cubic ScSe(100)/cubic SrZrO3(100) interface | ML-r²SCAN+rVV10 (remark: this method failed a lab check) | work of interfacial separation: 1.28 J/m2
cubic LuS(100)/tetragonal CaO2(001) interface | ML-r²SCAN+rVV10 (remark: this method failed a lab check) | work of interfacial separation: 6.13 J/m2
hexagonal Re(10-10)/orthorhombic ScGe2(010) interface | ML-r²SCAN+rVV10 (remark: this method failed a lab check) | work of interfacial separation: 4.40 J/m2
hexagonal MoTe2(0001)/hexagonal Nb4AlC3(0001) interface | ML-r²SCAN+rVV10 (remark: this method failed a lab check) | work of interfacial separation: 1.70 J/m2
Fm-3m Pt(111) on Fd-3m Ag2MoO4(110) | ML-r²SCAN+rVV10 (remark: this method failed a lab check) | work of interfacial separation: 1.51 J/m2
hexagonal ZnO(10-10)/cubic ZnSe(100) interface | ML-r²SCAN+rVV10 (remark: this method failed a lab check) | work of interfacial separation: 1.18 J/m2
P-3m1 SnSe2(0001) on Fm-3m GeTe(110) | ML-r²SCAN+rVV10 (remark: this method failed a lab check) | work of interfacial separation: 0.29 J/m2
monoclinic Y2GeO5(10-1)/orthorhombic CuSbS2(001) interface | ML-r²SCAN+rVV10 (remark: this method failed a lab check) | work of interfacial separation: 0.66 J/m2